formula	space group	functional	result
AuPd₂Mg₅	Pbam, #55	ML-r2SCAN	ωp 5.88 eV
S₂Co₁₇	R3̄m, #166	ML-r2SCAN	ωp 3.49 eV
In₂AgNi	P3̄m1, #164	ML-r2SCAN	ωp 6.86 eV
Co₃Fe₃TiTa₃Sc₂	P2/m, #10	ML-r2SCAN	ωp 3.22 eV
AlPd₄Y₅	P4/mmm, #123	ML-r2SCAN	ωp 4.69 eV
Ba3HfSb4Pt7	P63/mmc	ML-r²SCAN, from the Fermi surface	average plasma frequency 3.27 eV
Ni₄MnCr₂Mo	Pmm2, #25	ML-r2SCAN	ωp 2.69 eV
CuV₂La₅Ge₆	Imm2, #44	ML-r2SCAN	ωp 1.30 eV
Ru₇La₃	Pnma, #62	ML-r2SCAN	ωp 2.34 eV
MgTa₃O	Cmmm, #65	ML-r²SCAN+rVV10	ωp 4.07 eV
Ni₂₈Fe₂NbTa	P4/mmm, #123	ML-r2SCAN	ωp 2.97 eV
NbAlV3Cr2Ni14	R3m	ML-r2SCAN	ωp 1.78 eV
ZnAgLa₆	I4/mmm, #139	ML-r2SCAN	ωp 2.76 eV
Mn3Pt2Au3	P-62m	ML-r2SCAN	ωp 3.95 eV
Co₈TaZr₂Sc	R3m, #160	ML-r2SCAN	ωp 2.64 eV
Ta₄Cu₂Ag	I4/mmm, #139	ML-r2SCAN	ωp 4.42 eV
Nb3Ni2Zn	P4/mmm	ML-r2SCAN	ωp 5.22 eV
Ti3NMo3	P21/m	ML-r2SCAN	ωp 3.26 eV
Al₂Ga₆Ag	P6̄m2, #187	ML-r2SCAN	ωp 8.44 eV
TaRhGe	Pnma	ML-r2SCAN	ωp 1.59 eV
Cu₅Cr	Cmmm, #65	ML-r2SCAN	ωp 4.58 eV
AuCu7Zn5	Imm2	ML-r2SCAN	ωp 6.26 eV
Sc₆Pa₂C₇	Cmmm, #65	ML-r2SCAN	ωp 1.60 eV
MgPt₂Sr₂	Immm, #71	ML-r2SCAN	ωp 4.51 eV